Estimates from a network trained on simulations for real and hypothetical materials (not simulated directly)

crystal & theory & remark & separation work [J m⁻²] \\
\hline
bilayer Nb2CuS4 & ML-r2SCAN+rVV10 & this method failed a lab check & 0.40 \\
double-layer HfGeS$_{4}$ & ML-r2SCAN+rVV10 & this method failed a lab check & 0.28 \\